Estimates, from a fitted model

Columns: ML-estimated bandgap [eV]; ML-estimated linear thermal expansion coefficient [10⁻⁶/K]; ML-estimated total thermal conductivity [W/mK]; ML-estimated rigidity [GPa]; ML-estimated Young's modulus [GPa]
Ti0.16Zr0.84S2 is 1.4 13.8 4.2 25.4 62
ZnS0.4O0.6 is 2.9 6.2 11 39.0 105
Te0.37Se0.63 is 1.2 27.7 1.5 14.0 36.8
Lu0.2Ho0.8VO4 is 3.7 4.6 6.7 54 142
K2CdSe1.6S0.4O6 is 4.8 25.3 1.1 19.6 49.9
Li2NiSn3Se8 is 0.9 15.8 0.9 17.6 45.3
Lu0.2Yb0.8VO4 is 3.7 4.9 4.0 56 154
Ba3Gd0.06Dy1.94Cl2O5 is 4.9 13.9 1.6 34.5 88
Ca0.95Ba0.05Se is 4.0 14.7 6.2 34.2 81
SiSeS is 2.6 15.0 4.6 8.4 21.4
MoS1.3Se0.7 is 1.8 8.3 37 37.8 92
Sr0.92Sn0.08Se is 3.2 15.2 2.4 28.2 69
Li2HfSe0.1Te0.9O6 (R3, no. 146) is 4.0 12.1 3.9 84 205
Dion–Jacobson layered perovskite RbSr2Ta3O10 is 3.7 10.1 1.9 65 162
Cs2SnS3 is 3.0 25.2 0.76 6.7 17.3
Zn0.88Mn0.12O is 3.3 4.7 10 42.5 113